ML estimates

With ML-r2SCAN+rVV10, we obtain for the SrF₂(110)–Ti(0001) interface (remark: this method failed a lab check) a work of separation of 0.9 J/m².

With ML-r2SCAN+rVV10, we obtain for Pb(001) on LiNbO3(11−20) (lithium niobate structure) (remark: this method failed a lab check) a work of separation of 0.3 J/m².